crystal & space group & system & theory & remark & (0/1−) charge transition level above the VBM [eV] \\
\hline
CaGa$_{2}$O$_{4}$ & #33 & Li at the Ca position (Li$_{\mathrm{Ca}}$) & ML-r2SCAN with HSE06 band edges & further charges may be stable & 1.6 \\
Ba$_{3}$In$_{2}$As$_{4}$ & #15 & In on the Ba site (In$_{\mathrm{Ba}}$) & ML-HSE06 hybrid DFT & further charges may be stable & 0.6 \\
Na$_{3}$Sn$_{2}$ClF$_{6}$ & #167 & Mg at the Sn position (Mg$_{\mathrm{Sn}}$) & ML-HSE06 hybrid DFT & further charges may be stable & 4.0 \\
AgGa$_{3}$As$_{2}$Se$_{2}$ & #115 & Mg at the Ga position (Mg$_{\mathrm{Ga}}$) & ML-HSE06 hybrid DFT & further charges may be stable & 0.1 \\
Bi$_{6}$SeO$_{12}$ & #148 & Mg at the Bi position (Mg$_{\mathrm{Bi}}$) & ML-r2SCAN with HSE06 band edges & further charges may be stable & 0.9 \\
NaTlGa2Te4 & P4/mcc & Na vacancy & ML-r2SCAN with HSE06 band edges & further charges may be stable & 0.0 \\
majindeite (Mg$_{2}$Mo$_{3}$O$_{8}$) & - & N at the O position (N$_{\mathrm{O}}$) & ML-r2SCAN with HSE06 band edges & further charges may be stable & 1.2 \\
CuCdF$_{5}$ & #2 & Cu vacancy (V$_{\mathrm{Cu}}$) & ML-DD-RSH-CAM & further charges may be stable & 3.4 \\
AgCuAl$_{2}$Te$_{4}$ & #121 & Mg at the Al position (Mg$_{\mathrm{Al}}$) & ML-r2SCAN+rVV10 with HSE06 band edges & further charges may be stable & 0.1 \\
SnGe$_{2}$O$_{6}$ & #15 & Sb at the Sn position (Sb$_{\mathrm{Sn}}$) & ML-DD-RSH-CAM & further charges may be stable & 5.7 \\
MgSnF$_{6}$ & #148 & native F interstitial (F$_{\mathrm{i}}$) & ML-HSE06 hybrid DFT & further charges may be stable & 3.3 \\
Cd2SeS & P3m1 & Ag on Cd's site & ML-r2SCAN+rVV10 with HSE06 band edges & further charges may be stable & 0.6 \\
AgGaTeSe & Cc & Sb on Te's site & ML-HSE06 hybrid DFT & further charges may be stable & 0.4 \\
SiS$_{2}$ & #14 & Bi at the S position (Bi$_{\mathrm{S}}$) & ML-HSE06 hybrid DFT & further charges may be stable & 2.5 \\
SrZnTe$_{2}$ & #122 & Te on the Sr site (Te$_{\mathrm{Sr}}$) & ML-r2SCAN+rVV10 with HSE06 band edges & further charges may be stable & 1.2 \\
Ga$_{24}$WB$_{7}$N$_{32}$ & #1 & native N interstitial (N$_{\mathrm{i}}$) & ML-HSE06 hybrid DFT & further charges may be stable & 1.3 \\
TlGdMo$_{2}$O$_{8}$ & #164 & Cu at the Mo position (Cu$_{\mathrm{Mo}}$) & ML-r2SCAN with HSE06 band edges & further charges may be stable & 2.2 \\
Cs$_{2}$MgS$_{2}$ & #72 & Li at the Mg position (Li$_{\mathrm{Mg}}$) & ML-r2SCAN with HSE06 band edges & further charges may be stable & 1.2 \\
Ge$_{2}$SiO$_{6}$ & #15 & Bi at the Ge position (Bi$_{\mathrm{Ge}}$) & ML-DD-RSH-CAM & further charges may be stable & 5.2 \\
Cu$_{6}$Zn$_{3}$As$_{4}$S$_{12}$ & #146 & Hg at the Zn position (Hg$_{\mathrm{Zn}}$) & ML-r2SCAN with HSE06 band edges & further charges may be stable & 1.1 \\
Nb$_{5}$V$_{7}$Hg$_{3}$B$_{2}$O$_{36}$ & #4 & native vanadium interstitial & ML-DD-RSH-CAM & further charges may be stable & 3.9 \\
Al$_{2}$Se$_{3}$ & #12 & Br at the Se position (Br$_{\mathrm{Se}}$) & ML-PBE0 & further charges may be stable & 2.3 \\
Hg$_{2}$BeTe$_{3}$ & #36 & Ni at the Be position (Ni$_{\mathrm{Be}}$) & ML-r2SCAN+rVV10 with HSE06 band edges & further charges may be stable & 0.8 \\
Mo2O5F2 & Fmm2 & interstitial F & ML-r2SCAN with HSE06 band edges & further charges may be stable & 2.2 \\